Crystal & Theory & Remark & Schottky barrier height for electrons [eV] \\
\hline
1L PtTe2/Au (111) & ML-r2SCAN+rVV10 with HSE06 band edges & this method failed a lab check & 0.74 \\